Estimates from a network trained on simulations for real and hypothetical materials (not simulated directly).

Compound & Space group & System & Theory & Remark & Result \\
\hline
a-SiO2/a-HfO2 (oxide layer: 50% Ca + 50% P) & - & - & ML-DFT-r2SCAN & a learned potential made the glass; this method failed a lab check; the HfO2 is largely crystalline & threshold shift -0.56 V \\
Ba3Zn2In & P4/mmm, no. 123 & - & ML-DFT-r2SCAN & - & shear modulus 15 GPa \\
CaLa5Mg3 & P63/mcm, no. 193 & (30-34) surface plane & ML-DFT-r2SCAN & - & work function 3.0 eV \\
La2Ni8Pd7Pt14O47 & P-1, no. 2 & - & ML-r²SCAN+U & - & shear modulus 73 GPa \\
NaTi3Se4 & P63/mmc, no. 194 & - & ML-r²SCAN+rVV10 & - & bulk modulus 67 GPa \\
TiS/Si(110), with Mg segregation & - & - & ML-DFT-r2SCAN & - & interface energy 1.1 J/m² \\
amorphous silicon yttrium oxide (Si0.54Y0.46O1.77) & - & - & ML-DFT-r2SCAN & a learned potential made the glass & predicted gap with tail states 4.7 eV \\
Co2B6Pd3Au4S9 & P-1, no. 2 & Ga replacing Pd & ML-r²SCAN with HSE06 band edges & further charges may be stable & transition level above valence band (0/-1) 0.8 eV \\
VB2/c-BN(001) & - & - & ML-DFT-r2SCAN & - & interface energy 4.3 J/m² \\
SbAs2S4 & P1 & at 300 K & ML-r²SCAN+rVV10 & - & isotopically pure lattice thermal conductivity 0.7 W/(m K) \\
Ca14Cu3Si5Ir2 & I4/mmm & - & ML-DFT-r2SCAN & - & mean linear thermal expansion at 300 K 14 ppm/K \\
amorphous Ge-Se-Sb (24 at.% Se and 21 at.% Sb, balance Ge) & - & - & ML-r²SCAN+rVV10 & a learned potential made the glass & Young's modulus 46 GPa \\
CsPdAlF6 & P-31c & (0001) surface & ML-DFT-r2SCAN & - & surface energy 0.3 J/m2 \\
cubic LuN(100)/hexagonal CdBr2(0001) heterointerface & - & - & ML-r²SCAN+rVV10 with HSE06 band edges & - & valence offset (film less substrate) 3.7 eV \\
Si16H22N10O10 & P-1, no. 2 & - & ML-r²SCAN+rVV10 & - & electron effective mass 1.8 m_e \\
RbBeVO4 & Pna21, no. 33 & O interstitial & ML-DFT-HSE06 & further charges may be stable & transition level above valence band (0/-1) 3.3 eV \\
ordered Mg0.5Cd0.5O & Cm, no. 8 & Pt replacing Mg & ML-DFT-HSE06 & further charges may be stable & transition level above valence band (0/-1) 2.6 eV \\
rhombohedral Zr3O(10-11) on a rhombohedral TlBiS2(0001) substrate & - & - & ML-r²SCAN+rVV10 & this method failed a lab check & work of separation 2.5 J/m² \\
a-Zr0.6Nd0.4O1.8 in contact with ML MoS2 & - & - & ML-r²SCAN with hybrid band edges & a learned potential made the glass; this method failed a lab check; 4f levels left out & electron barrier 3.0 eV \\
crystalline W3Al on amorphous Al2O3 & - & - & ML-DFT-r2SCAN & a learned potential made the glass; this method failed a lab check & effective work function 4.2 eV \\
Ca3TcIr7O19 & C2 & - & ML-DFT-r2SCAN & - & plasma frequency 0.8 eV \\
I4/mmm In(101) on Pnma ScAlO3(110), fit 3 & - & - & ML-r²SCAN+rVV10 with HSE06 band edges & this method failed a lab check & electron barrier 2.4 eV \\
Ag alloyed with K (T = 900 K) & - & - & ML-DFT-r2SCAN & - & free energy of segregation to grain boundaries -0.8 eV \\
Pt3Ga on AlAs(110) & - & - & ML-r²SCAN with HSE06 band edges & this method failed a lab check & electron barrier 0.9 eV \\
C6H18Cl2N2O2 & P-1, no. 2 & - & ML-DFT-HSE06 & - & predicted band gap 7.0 eV \\
LiBe11NbO13 & P3m1, no. 156 & - & ML-DFT-r2SCAN & - & electron effective mass 5 m_e \\
Cd6GeTe8 & P-42m, no. 111 & - & ML-DFT-r2SCAN & - & bulk modulus 32 GPa \\
Fe7Zr2B glass & - & - & ML-DFT-r2SCAN & a learned potential made the glass; the modulus is about 15% above a fully relaxed glass's & Young's modulus 123 GPa \\
amorphous Te-Ge-As-Si-Se (18 at.% Ge, 16 at.% As, 12 at.% Si and 6 at.% Se, balance Te) & - & - & an ML model of a learned potential & - & density 4.8 g/cm³ \\
LiGaTiGeO6 & Cm & Ti migration by the vacancy mechanism, charge: 1, path: the easiest & ML-HSE06 on a learned potential's paths & - & migration barrier 1.9 eV \\
TaN & P-6m2 & - & ML-DFT-PBEsol & - & resistivity at 300 K 22 μΩ cm \\
Ti2Pd3/O-terminated diamond(110) & - & - & ML-r²SCAN with HSE06 band edges & this method failed a lab check & electron barrier 3.0 eV \\